Estimates, from a fitted model

For each compound: ML-estimated Debye characteristic temperature [K]; ML-estimated bulk modulus [GPa]
Rb₀.₀₁Cs₀.₉₉O₁.₈₇ (I4/mmm), 139 18.3
Al₂BiAs, 276 63
LuNi₄Pt, 326 172
Pb₀.₆Sn₀.₄Se₀.₃Te₀.₇ (Fm3̄m), 181 43.3
O₀.₁₅Se₀.₈₅, 153 14.1